Estimated by a model fitted to DFT

With estimated HSE06, we obtain for Be on C's site next to interstitial Na in diamond (C) a binding energy, neutral complex from neutral partners of 6.55 eV.

Calculations on a N_i interstitial beside As substituting for C in 4H-SiC with surrogate HSE06 yield a charge-conserving binding energy for As_C(+1) + N_i(-1) → As_C–N_i(0) of 0.38 eV.

Calculations on Sn on Ge's site next to Sr on Ge's site in quartz-type GeO2 with ML-HSE06 yield a binding energy in the neutral charge state of 0.52 eV.

With ML-HSE06, we obtain for the nearest-neighbour configuration of one Re atom in place of a host La atom and Si on the La sublattice in hexagonal La2O3 a binding energy with the Fermi level at the conduction band's bottom of 0.3 eV.

Calculations on Na occupying one In site adjacent to an interstitial Cr atom in zinc-blende InP (F-43m) with surrogate HSE06 yield a binding energy of the pair in charge state 0 of 1.84 eV.

With estimated HSE06, we obtain for one Ge atom in place of a host Al atom directly beside Se substituting for N in wurtzite AlN a binding energy for all-neutral constituents of 2.4 eV.

Calculations on a complex of lanthanum on the gallium site and phosphorus in place of one oxygen atom in β-Ga2O3 (C2/m) with ML-predicted HSE06 yield a complex binding energy for total charge -1 of -0.32 eV.

With ML-HSE06, we obtain for S on O's site next to Ti on Al's site in α-Al2O3 a E_B (neutral) of 0.26 eV.